| formula | symmetry | case | theory | remark | result |
|---|---|---|---|---|---|
| RhAl2F9 | P-3m1, #164 | (10-10) facet | ML-r2SCAN | - | ionization potential (IP) 8.69 eV |
| V2AlC (0001)/rock-salt NbN (100) interface | - | - | ML-r2SCAN+rVV10 | this method failed a lab check | work of interfacial separation 3.72 J/m2 |
| Cu4IrPd4O17 | I-4m2, #119 | - | ML-r2SCAN | - | modulus of rigidity 77 GPa |
| Fr3TlTe2O8 | P-3m1, #164 | - | ML-r2SCAN | - | effective hole mass 2.74 m₀ |
| La2ThSe5 | Pnma, #62 | - | ML-HSE06 | - | electronic contribution to the dielectric constant 7.89 |
| KNpH2Cl8 | P-1 | - | ML-r2SCAN+rVV10 | - | average electron effective mass 19.2 m₀ |
| Th4PS3 | Pm-3m, #221 | neutral S vacancy (V_S), S-rich limit | ML-r2SCAN | - | defect formation enthalpy ΔH_f 4.64 eV |
| Fm-3m NaF(100) on F-43m InP(100), fit 2 | - | - | ML-r2SCAN+rVV10 with HSE06 band edges | - | ΔE_v (NaF relative to InP) -4.82 eV |
| Fe(110) on MgO(001) (rock salt structure) | - | - | ML-r2SCAN+rVV10 | this method failed a lab check | work of separation (WoS) 0.95 J/m2 |
| a-SiO2-Ta2O5-TiO2-PbO (28.6 mol% TiO2, 20.6 mol% PbO and 14.3 mol% Ta2O5, balance SiO2) | - | - | ML-r2SCAN+rVV10 | a learned potential made the glass | elastic modulus (E) 66 GPa |
| Bi(0001) on LaAlO3(11−20) (rhombohedral perovskite structure) | - | - | ML-r2SCAN+rVV10 | this method failed a lab check | work of separation (WoS) 0.39 J/m2 |
| interface of LaAlxY1−xO3 (x = 0.5) with LaxBi1−xInO3 (x = 0.5), coherently strained to (001)-oriented KTaO3 | - | - | an ML model of a dielectric-dependent hybrid + spin-orbit coupling | this method failed a lab check | ΔE_c (La0.5Bi0.5InO3 relative to LaAl0.5Y0.5O3) -1.84 eV |